Learned estimates of DFT results for real and hypothetical materials (not simulated directly).

Calculations on hexagonal MgCd3Cu8Ge4 in P-6m2, No. 187 with ML-r2SCAN meta-GGA yield a ħω_p of 5.17 eV.

With ML-r2SCAN meta-GGA, we obtain for Sr3Hf3TaN8 in R-3m a ħω_p of 2.26 eV.

Calculations on orthorhombic Ba5PdZn6 in Cmmm, No. 65 with ML-r2SCAN meta-GGA yield a ħω_p of 3.38 eV.

Calculations on orthorhombic Zn2InCu2NiPtRh in Pmm2, No. 25 with ML-r2SCAN meta-GGA yield a ħω_p of 5.44 eV.

Calculations on orthorhombic Ti2ReB3 in Pnma, No. 62 with ML-r2SCAN meta-GGA yield a ħω_p of 2.96 eV.

Calculations on cubic Ag3ZrF8 in Pm-3m, No. 221 with ML-r2SCAN meta-GGA yield a ħω_p of 0.94 eV.

With ML-r2SCAN meta-GGA, we obtain for Y5Sn2Pd2 in Cm a ħω_p of 1.76 eV.

With ML-r2SCAN meta-GGA, we obtain for tetragonal LaTiCo2Mn in I-4m2, No. 119 a ħω_p of 2.78 eV.